Estimated by a model fitted to DFT

* red copper oxide (No. 224), pair made of gallium incorporated on the oxygen sublattice and sulfur incorporated on the oxygen sublattice (Ga(O)–S(O)): ML-HSE Eb for Ga(O)′ + S(O)^× → (Ga(O)-S(O))′ (isolated defects minus complex) 0.24 eV
* zircon-type hafnium(IV) silicate, pair made of barium incorporated on the hafnium sublattice and a carbon interstitial defect (Ba(Hf)–C(i)): ML-estimated HSE Eb for Ba(Hf)′′ + C(i)′′ → (Ba(Hf)-C(i))′′′′ (isolated defects minus complex) -1.01 eV
* baddeleyite (zirconium(IV) oxide), pair made of phosphorus incorporated on the oxygen sublattice and a chromium interstitial defect (P(O)–Cr(i)): estimated HSE Eb for P(O)^••••• + Cr(i)^•• → (P(O)-Cr(i))^••••••• (isolated defects minus complex) -0.89 eV
* rutile tin(IV) oxide (No. 136), pair made of chlorine incorporated on the oxygen sublattice and nitrogen incorporated on the oxygen sublattice (Cl(O)–N(O)): surrogate HSE Eb for neutral defects (isolated defects minus complex) 1.14 eV